{"compound": "P4/mmm TaRu(101) on Pm-3m BaSnO3(100)", "method": "ML-r2SCAN+rVV10", "remark": "this method failed a lab check", "work of separation [J/m²]": 3.24}